ZnO(10-10)/RbO(013) heterojunction, coincidence cell 2 by ML-r²SCAN+rVV10 with HSE06 band edges → VBM of ZnO relative to RbO -1.9 eV
BaNb on amorphous HfO2 by ML-DFT-r2SCAN (remark: a learned potential made the glass; this method failed a lab check) → WF_eff 3.3 eV
glassy Si0.44Sb0.15Te0.28Se0.13 by ML-DFT-r2SCAN (remark: a learned potential made the glass) → total dielectric constant (electronic + ionic) 14
Lu8C3O4Ta (space group Amm2) by ML-DFT-r2SCAN → plasma frequency 3.0 eV